Wherever a method is named below, the value is a machine-learned estimate of what it would give, not a calculation or measurement. Some random noise has been added.

Estimated interstitial binding energy (relative to the existing neutral cluster and a distant neutral interstitial, positive if bound) for a vacant site bordered by two Te in substitutional positions in Si with a single sulfur interstitial attached (surrogate HSE): 3.4 eV.
With the surrogate HSE functional, the E_bind (positive = bound) for neutral defects for a Na–Zn defect pair (Na(Si)–Zn(i)) in zincblende Si0.5Ge0.5 (modeled as an ordered alloy) works out to about 4.26 eV.
Going by surrogate HSE, the binding energy (positive if they attract) (between neutral defects) for a defect pair of a substitutional Cu atom and a substitutional H atom (Cu(Ge)–H(Ge)) in α-germanium should be 0.8 eV.
Modelling the Moᵢ–Wᵢ complex in Si with surrogate HSE, one finds that the complex binding energy (neutral defects, energy released on pairing) is 0.8 eV.
Modelling an overlayer of Cr (110) on YAlO3 (001) (orthorhombic perovskite type) with carbon at 12.8 atoms per nm² at the buried interface (remark: not checked against measurements) with surrogate r²SCAN, one finds that the separation energy per unit area (after relaxation, impurity kept on the side that minimizes the energy) is 0.2 J m⁻².
For the segregation energy (final minus initial energy as the dopant leaves the semiconductor interior for the best interface site) for the Zr5Ge3/Si (001) interface with one magnesium atom in place of a host Si atom (remark: an idealized interface), the surrogate r²SCAN value is -4.43 eV.
We report the surrogate HSE E_b (positive if bound) for neutral pair from neutral constituents for a substitutional indium dopant next to a substitutional sulfur dopant in diamond cubic Si (Fd-3m) as about 1.9 eV.
The entry for the complex formed when an interstitial vanadium atom joins a complex of one vacancy and three Sb on adjoining lattice sites in diamond-cubic Ge (Fd-3m) (remark: all defects neutral) records the surrogate HSE binding energy of the added interstitial as 1.9 eV.
For the E$_{b}$ (positive means attraction) for neutral defects of the complex formed by an arsenic-on-nitrogen substitution and a phosphorus-on-nitrogen substitution ($\mathrm{As_{N}}$–$\mathrm{P_{N}}$) in alpha-gallium mononitride, surrogate HSE yields 0.0 eV.
Method: surrogate HSE; property: binding energy Eb for neutral pair from neutral constituents (isolated defects minus complex); structure: Zr on Ca's site next to interstitial Na in CaF2 (Fm-3m); value: 0.07 eV.
In this work, the interface segregation energy (referenced to the dopant inside the semiconductor, negative if the best interface site attracts it) for aluminum at an interstitial site located at the Ge (001)/V3Ir (relaxed from COD 1523683) boundary (remark: an idealized interface) at the surrogate r²SCAN level is -3.0 eV.
Surrogate HSE E_bind (neutral defects, > 0 is attractive) for the (Pd_i + La_Al) complex in zinc-blende aluminium arsenide: about 0.5 eV.
We report the surrogate r2SCAN+rVV10 impurity-modified work of separation for CoAl (110) in contact with WSi-terminated W5Si3 (110) (W5Si3 type) across an interface containing 0.46 ML of sulfur (remark: this method has passed no lab check, and failed one on pairs that react) as 1.4 J m⁻².
Next is Al (111) bonded to MgF2 (110) (rutile type) with 3.8 atoms/nm² of oxygen in between (remark: this method failed a lab check: a work of adhesion's change between two substrates), where surrogate r2SCAN+rVV10 puts the relaxed adhesion energy (work per area to split the interface, minimized over which surface keeps the impurity) at 0.73 J m⁻².
Within surrogate HSE, the binding energy (positive if they attract) (between neutral defects) for interstitial B next to interstitial Hf in zinc-blende SiGe (F-43m, an ordered alloy) comes to about 2.15 eV.
For a system consisting of an extra lithium atom between lattice sites in the interfacial region of a-HfSiO4/Si (001) (remark: an idealized interface; a learned potential made the glass), the surrogate r²SCAN solute segregation energy (energy with the dopant at its preferred interface site less that with it in the semiconductor) is about -1.82 eV.
We report the surrogate HSE complex binding energy (energy released on pairing) for neutral pair from neutral constituents for a pair made of a vacant Ga site and the Ti interstitial (Va_Ga–Ti_i) in zinc-blende gallium(III) antimonide (F-43m, #216) as about 2.7 eV.
Our surrogate HSE estimate of the incremental binding energy (separate cluster and interstitial minus the combined complex, all neutral) for an interstitial cobalt atom attached to the As2V complex in diamond cubic Si (Fd$\bar{3}$m) is about 3.1 eV.
